| compound | case | method | ΔH<sub>sol</sub> (elemental solute reference) [eV] |
|---|---|---|---|
| fcc Cr | Pt at infinite dilution | ML-r2SCAN meta-GGA | -0.36 |